Mg2SiAg2P4O15 (P-1) was studied in ML-DFT-HSE06, where its predicted band gap equals 4.60 eV.
Within ML-DFT-HSE06, Y4O3Br4 (Pmm2) is found to have a predicted band gap of 1.14 eV.
Within ML-DFT-HSE06, Rb4AgNp3O12 (C2/c, monoclinic) is found to have a predicted band gap of 2.55 eV.
Within ML-GW (G₀W₀@r2SCAN), Cu2HgSnSeS3 (Cm) is found to have a predicted band gap of 0.13 eV.
Within ML-DFT-HSE06, RaTbAgS3 (P2/c, monoclinic) (remark: 4f levels left out) is found to have a predicted band gap of 2.39 eV.
Within ML-DFT-HSE06, HfGa3Ni3S8 (Fmm2, orthorhombic) is found to have a predicted band gap of 1.03 eV.
Within ML-DFT-HSE06, InSb5O14 (P-1) is found to have a predicted band gap of 2.53 eV.
Within ML-HSE06+D3, CaIn2N2 (P6_3/mmc, hexagonal) is found to have a predicted band gap of 1.38 eV.
Zn2AlPSe2 (Imm2) was studied in ML-DD-RSH-CAM with spin-orbit coupling, where its predicted band gap equals 3.04 eV.
Within ML-DFT-HSE06, PbS6Br2 (P-1, triclinic) is found to have a predicted band gap of 2.68 eV.
In2BiSbPb4S12 (Pc) was studied in ML-DFT-HSE06, where its predicted band gap equals 1.86 eV.
Within ML-DFT-HSE06, Ca16Te2Se7S7 (Pca2_1, orthorhombic) is found to have a predicted band gap of 2.52 eV.
TiTeSe (P-6m2) was studied in ML-DFT-HSE06, where its predicted band gap equals 0.00 eV.
Mg8Sr8Sb15F (C2, monoclinic) was studied in ML-HSEsol, where its predicted band gap equals 0.32 eV.
Within ML-DFT-HSE06, Ba3Ni2HgF12 (P2_1/c, monoclinic) is found to have a predicted band gap of 4.74 eV.
CaAl9Bi2Sb7As (R3m, rhombohedral) was studied in ML-DFT-HSE06, where its predicted band gap equals 0.07 eV.
Sr5InB4MoO14 (P-1, triclinic) was studied in ML-DD-RSH-CAM with spin-orbit coupling, where its predicted band gap equals 4.88 eV.
Cu2SiS3 (Fdd2, orthorhombic) was studied in ML-DFT-HSE06, where its predicted band gap equals 2.30 eV.
Ba3FeCo4O12 (P2/c, monoclinic) was studied in ML-DFT-HSE06, where its predicted band gap equals 2.18 eV.
Hf4Zn3B12Ir2Au2 (Cm) was studied in ML-DFT-HSE06, where its predicted band gap equals 0.00 eV.
In2Ge (Pnma, orthorhombic) was studied in ML-DFT-HSE06, where its predicted band gap equals 0.00 eV.
Rb2ZnGeH6 (R-3m, rhombohedral) was studied in ML-DFT-HSE06, where its predicted band gap equals 4.04 eV.
TiSn5O12 (Cmmm, orthorhombic) was studied in ML-G0W0 with spin-orbit coupling, where its predicted band gap equals 3.95 eV.
Within ML-DFT-HSE06, AcNbON2 (P4mm) is found to have a predicted band gap of 1.74 eV.